Estimates for ideal, clean interfaces

cubic CoSi2(111) on α-Li3N(11-20) / estimated r2SCAN+rVV10 (remark: this method failed a lab check: work of separation) / work of separation W_sep: 2.9 J/m²
rhombohedral HgIn(11-20) on cubic RuAl(110) / estimated r2SCAN+rVV10 / work of separation W_sep: 2.4 J/m²
zinc-blende BeTe(110) on half-Heusler ThNiSn(110) / estimated r2SCAN+rVV10 / work of separation W_sep: 1.1 J/m²
Fm-3m TaN(100) on P4/nmm PbBrF(001) / estimated r2SCAN+rVV10 (remark: this method failed a lab check: work of separation) / work of separation W_sep: 0.6 J/m²
C49 ZrSi2(021) on bcc Ta(111) / estimated r2SCAN+rVV10 / work of separation W_sep: 4.2 J/m²
P6222 NbGe2(10-10) on C2/m Pt3Si(10-1) / estimated r2SCAN+rVV10 / work of separation W_sep: 3.3 J/m²
tetragonal WO3(001) on monoclinic Ta2O5(110) / estimated r2SCAN+rVV10 / work of separation W_sep: 0.3 J/m²
Pmc21 AlInN2(110) [wurtzite (10-10)] on P63mc BeO(10-10) / estimated r2SCAN+rVV10 / work of separation W_sep: 1 J/m²
hexagonal HfB2(10-11) on cubic TiRu(100) / estimated r2SCAN+rVV10 / work of separation W_sep: 4.8 J/m²
cubic ScS(100) on C15 HfMo2(100) / estimated r2SCAN+rVV10 / work of separation W_sep: 2.7 J/m²
hcp Tl(0001) on tetragonal Cu2CdSiTe4(001) / estimated r2SCAN+rVV10 (remark: this method failed a lab check: work of separation) / work of separation W_sep: 0.6 J/m²
R-3m PtCoO2(01-12) on Pnma LaLuO3(001) / estimated r2SCAN+rVV10 (remark: this method failed a lab check: work of separation) / work of separation W_sep: 1.9 J/m²
cubic Ir(111) on spinel ZnAl2S4(110) / estimated r2SCAN+rVV10 (remark: this method failed a lab check: work of separation) / work of separation W_sep: 1.6 J/m²
cubic Fe3O4(100) on cubic TbHg(100) / estimated r2SCAN+rVV10 / work of separation W_sep: 3.6 J/m²
hexagonal TiB2(0001) on cubic HoTe(100) / estimated r2SCAN+rVV10 / work of separation W_sep: 2.6 J/m²
L12 CuAu3(100) on L12 HfIr3(110) / estimated r2SCAN+rVV10 / work of separation W_sep: 4 J/m²
trigonal SrGeTeO6(11-20) on paraelectric BaAl2O4(0001) / estimated r2SCAN+rVV10 / work of separation W_sep: 2.1 J/m²
Cmcm VB(010) on R-3m KLuS2(10-11) / estimated r2SCAN+rVV10 (remark: this method failed a lab check: work of separation) / work of separation W_sep: 1.1 J/m²
La(111)/YF3(010) / estimated r2SCAN+rVV10 (remark: this method failed a lab check: a work of adhesion's change between two substrates) / work of separation W_sep: 0.7 J/m²
orthorhombic Pt2Ge3(100) on orthorhombic Pd2B(010) / estimated r2SCAN+rVV10 / work of separation W_sep: 2.6 J/m²
Fm-3m CdF2(111) on P3121 GaPO4(0001) / estimated r2SCAN+rVV10 / work of separation W_sep: 0.9 J/m²
hexagonal Zr(10-10) on orthorhombic Ge2ON2(110) / estimated r2SCAN+rVV10 (remark: this method failed a lab check: work of separation) / work of separation W_sep: 3.8 J/m²
fcc Cu(100) on orthorhombic HfSi2(010) / estimated r2SCAN+rVV10 / work of separation W_sep: 4.3 J/m²
P63/mmc Zr2InN(0001) on Fm-3m Co2FeAl(110) / estimated r2SCAN+rVV10 / work of separation W_sep: 4.4 J/m²